Surrogate-model predictions

1. cubic Cu3Au(111)/hexagonal ZrNi3(0001): surrogate r2SCAN+rVV10 work of separation 3.87 J/m²
2. hexagonal WC(11-20)/t-HfO2(100): surrogate r2SCAN+rVV10 (remark: this method failed a lab check: work of separation) work of separation 2.53 J/m²
3. cubic HfRu(100)/antifluorite Rh2P(100): surrogate r2SCAN+rVV10 work of separation 5.64 J/m²
4. hexagonal Nb2AlC(0001)/cubic YB12(110): surrogate r2SCAN+rVV10 work of separation 5.19 J/m²
5. Cu3Au-type VIr3(100)/tetragonal TiAl3(001): surrogate r2SCAN+rVV10 work of separation 6.5 J/m²
6. rhombohedral LaCuO2(01-12)/monoclinic AlNbO4(001): surrogate r2SCAN+rVV10 work of separation 1.32 J/m²
7. Fm-3m LaH2(111) on I4/mmm La2O2Te(101): surrogate r2SCAN+rVV10 (remark: this method failed a lab check: work of separation) work of separation 0.68 J/m²
8. I4/m Zr5Te4(100) on Cmcm YGe3(001): surrogate r2SCAN+rVV10 work of separation 1.27 J/m²
9. tetragonal Ti3Ge(110)/cubic antiperovskite Sr3BiN(110): surrogate r2SCAN+rVV10 (remark: this method failed a lab check: work of separation) work of separation 1.5 J/m²
10. P42/mnm RuO2(100) on I-42d CuGaS2(110): surrogate r2SCAN+rVV10 (remark: this method failed a lab check: work of separation) work of separation 0.81 J/m²
11. D0a Cu3Al(100)/hexagonal AuSn(10-11): surrogate r2SCAN+rVV10 work of separation 2.07 J/m²
12. tetragonal NbRu(110)/hexagonal Pt2Si3(0001): surrogate r2SCAN+rVV10 work of separation 4.05 J/m²